Surrogate-model predictions

At the ML-HSE06 level, the W_Hf substitutional defect adjacent to a single Li atom replacing Hf in HfO2 [Pca21] shows an association energy for Li_Hf(-3) + W_Hf(+1) → Li_Hf–W_Hf(-2) of 0.86 eV.
At the ML-estimated HSE06 level, Cd on Si's site next to interstitial H in 4H-SiC shows a binding energy (positive if they attract) (Cd_Si(-1) + H_i(+1) → Cd_Si–H_i(0)) of 1.64 eV.